FeCuAlGe [F-43m] | ML-r2SCAN | spin polarization of the current: 31 %
ScTaRuIr [F-43m] | ML-r2SCAN | spin polarization of the current: 42 %
AlCrMnGa [F-43m] | ML-r2SCAN | spin polarization of the current: 50 %
Fe4Ni6SnPd [Pca21] | ML-r2SCAN | spin polarization of the current: 80 %